Output of a DFT surrogate for possibly hypothetical materials (not simulated directly)

Cs₂Hf(AsO₄)₂ (space group P3̄)
functional: ML-r²SCAN shifted to the HSE06 gap
α at 589 nm (direct transitions only): 0 per μm

Ba₃AlSb₃ (space group C2/c)
functional: ML-r²SCAN+rVV10 shifted to the HSE06 gap
α at 589 nm (direct transitions only): 19 per μm